These calculated values have been blurred a little, so none is exact

Crystal & System & Method & Remark & Result \\
\hline
bulk hexagonal BN & complex of a single Si atom replacing B and a single N atom replacing B at nearest-neighbour separation & approximate HSE06 & the host may rearrange around N_B–Si_B(0) & binding energy associated with N_B(0) + Si_B(0) → N_B–Si_B(0) 1.34 eV \\
α-Al2O3 & C substituting for Al in the first coordination shell of Ge on the Al sublattice & approximate HSE06 & - & position of the +1/0 level above the VBM 4.51 eV \\
monoclinic HfO2 & C replacing an O atom next to a Nb atom occupying a Hf site & approximate HSE06 & C_O–Nb_Hf(+5) may not be converged & complex binding energy for total charge +5 -0.63 eV \\
monoclinic ZrO2 & complex of Ca occupying one Zr site and N substituting for O at nearest-neighbour separation & approximate HSE06 & the host may rearrange around Ca_Zr(0); the host may rearrange around N_O(+3) & binding energy of the +3 complex 2.62 eV \\